ML estimates for known or invented materials:

crystal, functional, remark, Young's modulus of elasticity [GPa]
melt-quenched amorphous Ti0.58Si0.32Te0.1O2, ML-r²SCAN+rVV10, a learned potential made the glass, 79
melt-quenched amorphous Si0.63K0.24Ti0.13O1.64, ML-r²SCAN+rVV10, a learned potential made the glass, 45.2
melt-quenched amorphous La0.58Mg0.21Al0.21O1.395, ML-r²SCAN+rVV10, a learned potential made the glass, 90
melt-quenched amorphous Ga0.57In0.27Sn0.16O1.58, ML-r²SCAN+rVV10, a learned potential made the glass, 119
amorphous Zn48Mg31La12Sn9 oxide, ML-r²SCAN+rVV10, a learned potential made the glass, 102
amorphous Si43Cu27Y20Al10 oxide, ML-r²SCAN+rVV10, a learned potential made the glass, 85
amorphous Zr60C40 at 2.359 g/cm³, ML-r²SCAN+rVV10, a learned potential made the glass, 153
melt-quenched amorphous Zn0.77Ge0.15Ga0.08O1.19, ML-r²SCAN+rVV10, a learned potential made the glass, 87